Sc3Te (Pm-3n) | ML-r²SCAN | plasma frequency 2.5 eV
tetragonal LiAcOBr₂ (P4/nmm, no. 129), 300 K | ML-r²SCAN | phonon thermal conductivity of the isotopically pure crystal 2.6 W/(m K)
orthorhombic Ti₂TcB₄Sb (Amm2, no. 38) | ML-r²SCAN | enthalpy of formation -0.6 eV per atom
Ta9Nb5FePt6 (P-3m1) | ML-r²SCAN | G-modulus 99 GPa